# A fitted model's guesses for real and hypothetical materials (not first-principles results)

* ZrCuGeAs in P4/nmm, tetragonal: ML-r²SCAN estimated band gap 0.00 eV
* InCrNbO7 in R-3: ML-r²SCAN+rVV10 estimated band gap 2.57 eV
* RuPtAl2 in P4/mmm: ML-r²SCAN estimated band gap 0.00 eV
* Ag2InO3 in Imm2, orthorhombic: ML-r²SCAN+rVV10 estimated band gap 0.00 eV